Crystal; Space group; Case; Method; Remark; Result
Ag8OI3Cl3; R-3m; -; ML-r²SCAN+rVV10; -; electron effective mass m* 0.272 m_e
RuGe; P213; Mn at the Ge position (Mn_Ge), in the growth that favours it most; ML-r²SCAN with HSE06 band edges; further charges may be stable; formation energy (EF = Eg/2) 0.88 eV
TaTi2(10-11) surface; P6/mmm; -; ML-r²SCAN+rVV10; -; surface formation energy 2.43 J m⁻²
Mg0.3125Zn0.6875O/In0.0625Al0.3125Ga0.625N interface on a (0001) ZnO substrate; -; -; ML-HSE06 + SOC; this method failed a lab check; conduction-band edge of In0.0625Al0.3125Ga0.625N above that of Mg0.3125Zn0.6875O 0.06 eV
HfSb4O12; P-1; -; ML-r²SCAN+U; -; mh 5.7 m_e
AlYC; Cmcm; vacancy-mediated Al self-diffusion, path: the easiest; ML-r²SCAN on a learned potential's paths; -; migration energy 1.56 eV
β-Al0.75Ga1.25O3/β-In0.25Ga1.75O3 interface on a (010) β-Al0.75Ga1.25O3 substrate; -; -; an ML model of a dielectric-dependent hybrid + SOC; this method failed a lab check; conduction-band edge of β-In0.25Ga1.75O3 above that of β-Al0.75Ga1.25O3 -1.09 eV
Sr2CuCoO3S; P4/nmm; (001) surface, from the bulk band edges; ML-hybrid DFT (HSE06); -; valence band maximum below the vacuum level 4.33 eV
Ge/Si0.5Ge0.5 interface on a (001) Si0.75Ge0.25 substrate; -; -; ML-HSE06 + SOC; this method failed a lab check; valence-band edge of Ge above that of Si0.5Ge0.5 0.54 eV
BiGa6Li7O15; Cmc21; -; ML-r²SCAN, quasi-harmonic to first order; -; r²SCAN orientation-averaged coefficient of linear thermal expansion at 300 K 9.2 10⁻⁶/K
InNOF6; Pa-3; -; ML-r²SCAN+rVV10; -; ΔEf -1.66 eV/atom
monolayer PbI2 on Mg(10-10); -; -; ML-r²SCAN+rVV10 with HSE06 band edges; this method failed a lab check; n-type Schottky barrier height -0.40 eV